Estimated by a model fitted to DFT

Crystal, Theory, Remark, Result
SnO₂(100) [P4₂/mnm] grown on KTaO₃(110) [Pm3̄m], surrogate r2SCAN+rVV10, -, ideal work of separation (W_sep) 1.43 J m⁻²
Al(100) [Fm3̄m] grown on Ru₅Si₃(010) [Pbam], surrogate r2SCAN+rVV10, -, ideal work of separation (W_sep) 3.71 J m⁻²
BaZnO₂(011̄2) [P3₁21] grown on Ga₂O₃(100) [C2/m], surrogate r2SCAN+rVV10, -, ideal work of separation (W_sep) 1.38 J m⁻²
Mg₂Si(111) [Fm3̄m] grown on ScN(100) [Fm3̄m], surrogate r2SCAN+rVV10, -, ideal work of separation (W_sep) 0.84 J m⁻²
MgPd(100) [Pm3̄m] grown on Ni(100) [Fm3̄m], surrogate r2SCAN+rVV10, -, ideal work of separation (W_sep) 3.19 J m⁻²
Pd₂B(101) [Pnnm] grown on Rb₂Se(111) [Fm3̄m], surrogate r2SCAN+rVV10, this method failed a lab check: work of separation, ideal work of separation (W_sep) 0.79 J m⁻²
I4/mcm Mo5Si3(100) on P-421m BaS3(001), surrogate r2SCAN+rVV10, this method failed a lab check: work of separation, ideal work of separation (W_sep) 2.58 J m⁻²
P4/mmm MnPt(110) on Fm-3m HfO2(110), surrogate r2SCAN+rVV10, this method failed a lab check: work of separation, ideal work of separation (W_sep) 1.75 J m⁻²
InGaAs₂(001) [P4̄m2] [zincblende (100)] grown on PtP₂(100) [Pa3̄], surrogate r2SCAN+rVV10, -, ideal work of separation (W_sep) 1.43 J m⁻²
BaNb₄O₆(001) [P4/mmm] grown on Ba₃V₂O₈(0001) [R3̄m], surrogate r2SCAN+rVV10, this method failed a lab check: work of separation, ideal work of separation (W_sep) 0.82 J m⁻²
Cu(100) [Fm3̄m] grown on AlSb(110) [F4̄3m], surrogate r2SCAN+rVV10, this method failed a lab check: work of separation, ideal work of separation (W_sep) 1.83 J m⁻²
Pm-3m PdCu3(100) on P42/nmc ZrO2(101), surrogate r2SCAN+rVV10, this method failed a lab check: work of separation, ideal work of separation (W_sep) 1.2 J m⁻²
Cr₅B₃(001) [I4/mcm] grown on ScB₂(112̄0) [P6/mmm], surrogate r2SCAN+rVV10, -, ideal work of separation (W_sep) 4.85 J m⁻²
Fm-3m RbF(100) on Pmc21 InGaN2(100) [wurtzite (11-20)], surrogate r2SCAN+rVV10, -, ideal work of separation (W_sep) 0.97 J m⁻²
YNiBi(100) [F4̄3m] grown on HgF₂(100) [Fm3̄m], surrogate r2SCAN+rVV10, -, ideal work of separation (W_sep) 3.13 J m⁻²
PrB₆(111) [Pm3̄m] grown on KAgO(101) [I4/mmm], surrogate r2SCAN+rVV10, this method failed a lab check: work of separation, ideal work of separation (W_sep) 0.62 J m⁻²
Sb₂TeSe₂(0001) [R3m] grown on SnF₃(111) [Fm3̄m], surrogate r2SCAN+rVV10, -, ideal work of separation (W_sep) 0.18 J m⁻²
ZnSnP₂(101) [I4̄2d] grown on ZnCN₂(110) [I4̄2d], surrogate r2SCAN+rVV10, -, ideal work of separation (W_sep) 0.85 J m⁻²
TaIr₃(111) [Pm3̄m] grown on K₂MgH₄(001) [I4/mmm], surrogate r2SCAN+rVV10, this method failed a lab check: work of separation, ideal work of separation (W_sep) 0.72 J m⁻²
TiSi(110) [Pnma] grown on Ca₂Si(011) [Pnma], surrogate r2SCAN+rVV10, this method failed a lab check: work of separation, ideal work of separation (W_sep) 1.81 J m⁻²
Fd-3m Ti2C(111) on Fd-3m YNi2(111), surrogate r2SCAN+rVV10, -, ideal work of separation (W_sep) 3.71 J m⁻²
RuAl(110) on molybdenum disilicide-type WSi₂(110), surrogate r2SCAN+rVV10, "this method has passed no lab check, and failed one on pairs that react", separation work 4.56 J m⁻²
Ir(100) [Fm3̄m] grown on Pt(111) [Fm3̄m], surrogate r2SCAN+rVV10, -, ideal work of separation (W_sep) 4.96 J m⁻²
Ti(0001) [P6₃/mmc] grown on RhF₃(0001) [R3̄c], surrogate r2SCAN+rVV10, this method failed a lab check: work of separation, ideal work of separation (W_sep) 6.35 J m⁻²
P6/mmm VB2(10-11) on P4/nmm CaHBr(001), surrogate r2SCAN+rVV10, this method failed a lab check: work of separation, ideal work of separation (W_sep) 0.3 J m⁻²
SrNbO₃(010) [Pnma] grown on Cu₃Sn(001) [Pmmn], surrogate r2SCAN+rVV10, -, ideal work of separation (W_sep) 1.36 J m⁻²
TiSi(110) [Pnma] grown on YSi₂(101) [I4₁/amd], surrogate r2SCAN+rVV10, -, ideal work of separation (W_sep) 2.28 J m⁻²
ZrGe₂(010) [Cmcm] grown on CuS₂(110) [Pa3̄], surrogate r2SCAN+rVV10, -, ideal work of separation (W_sep) 2.64 J m⁻²
Pt(110) [Fm3̄m] grown on ScPt(110) [Pm3̄m], surrogate r2SCAN+rVV10, -, ideal work of separation (W_sep) 4.28 J m⁻²
Im-3m K(110) on I41/a CaWO4(001), surrogate r2SCAN+rVV10, this method failed a lab check: work of separation, ideal work of separation (W_sep) 0.47 J m⁻²
RuAl(110) on rock salt-type ZrN(001), surrogate r2SCAN+rVV10, "this method has passed no lab check, and failed one on pairs that react", separation work 3.02 J m⁻²
CdCN₂(011̄2) [R3̄m] grown on SrWO₄(001) [I4₁/a], surrogate r2SCAN+rVV10, -, ideal work of separation (W_sep) 0.61 J m⁻²